Values estimated by a neural network for possibly hypothetical materials

## Pt-Tl-Ga compound Pt3Tl2Ga (No. 191)
ML-DFT-r2SCAN results
plasma frequency: 5.6 eV

## Hf15Sc3Cu3NiRu12 (P3)
ML-DFT-r2SCAN results
plasma frequency: 2.8 eV

## Ta3Nb4Mo (Cmcm)
ML-DFT-r2SCAN results
plasma frequency: 7.2 eV

## Zr5C4N (No. 166)
ML-DFT-r2SCAN results
plasma frequency: 4.1 eV

## indium tantalum sulfide InTa4S8 (No. 194)
ML-DFT-r2SCAN results
plasma frequency: 2.0 eV

## Y-Cd compound YCd2 (No. 191)
ML-DFT-r2SCAN results
plasma frequency: 5.4 eV

## lanthanum scandium palladium germanide LaScPd4Ge4 (No. 123)
ML-DFT-r2SCAN results
plasma frequency: 4.8 eV

## cesium iridium boride CsIr2B2 (No. 53)
ML-r2SCAN+rVV10, from the Fermi surface results
mean plasma frequency: 3.0 eV